Formula	Symmetry	System	Theory	Heat of solution from its element [eV]
W	#229	dilute Y impurity	ML-r2SCAN	2.49
Zr	#194	dilute W impurity	ML-r2SCAN	1.41
Pt	Fm-3m	dilute Ti solute	ML-r2SCAN	-4.15
V	#223	dilute Fe impurity	ML-r2SCAN	-0.21